| Crystal | Symmetry | System | Method | Result |
|---|---|---|---|---|
| Re4Ge3 | Pnma | neutral Re vacancy, Re-rich | ML-r2SCAN | E_form 0.43 eV |
| AcLiOS | P4/nmm, no. 129 | - | ML-HSE06 | estimated band gap 4.19 eV |